Ca7O32RbReW7 (P2, no. 3); ML-HSE06; estimated E_g: 4.1 eV
KLiNaP7 (R-3, no. 148); ML-HSE06; estimated E_g: 2.7 eV
ordered Sc0.25Al0.75N (Pm-3m, no. 221); ML-HSE06; estimated E_g: 3.7 eV
InMoNbO7 (P21/m, no. 11); ML-HSE06; estimated E_g: 3.6 eV